Machine-learning estimates, not calculations

ML-predicted HSE run on monoclinic HfO2 (space group P21/c), Mg on Hf's site next to interstitial Be (remark: shallow levels aren't counted) finished: (2+/0) defect level above the top of the valence band = 0.67 eV